Approximate values: calculated results with some random noise added.

The approximate HSE number for the Eb (energy released on pairing) for neutral pair from neutral constituents of Sc on Ga's site next to Zn on Ga's site in wurtzite GaN (P63mc) is about -0.07 eV.
Density functional theory with approximate r2SCAN (VASP, relaxed) puts the change in electron barrier height (ΔΦB,n) for sample 6 of the junction between amorphous Ti0.50Si0.50 and the underlying Si with one As atom in an interstice of the film (site 3, coordination shell of 2 Ti and 6 Si) at 0.1 eV.
For the valence band step from RbHgF3 to ZnSiAs2 of I-42d ZnSiAs2(110) on Pm-3m RbHgF3(110), approximate r2SCAN+rVV10 with HSE06 band edges yields 2.3 eV.
Q: What is the approximate r²SCAN migration barrier in all three dimensions for Ga_i diffusion in ordered Si0.5Ge0.5 (F-43m, ordered zinc-blende, q=+1)? A: about 1.13 eV.
According to approximate HSE, the E(-1/-3) - E_VBM for a P-on-Si substitution in β-Si3N4 (P63/m) (remark: some electrons of P_Si(-3) may be the host's own) equals about 5.3 eV.
At the approximate HSE level, the Eb (energy released on pairing) for neutral pair from neutral constituents for a vacancy of O next to interstitial H in HfZrO4 (Pc, an ordered alloy) (remark: the atom fills the vacancy) is 2.47 eV.
Property: valence band step from SnSe2 to In2Se3-oct; system: 1L-SnSe2/1L-In2Se3-oct (remark: this method failed a lab check: barrier for holes); approximate r2SCAN+rVV10 with HSE06 band edges value: -0.65 eV.
Within approximate r²SCAN, the interstitial energy in the GaAs interior with respect to the main interface site for an interstitial fluorine impurity at the film-substrate interface of GaAs on Ge(110) (1.46×10¹⁴ cm⁻²) comes to 0.2 eV.
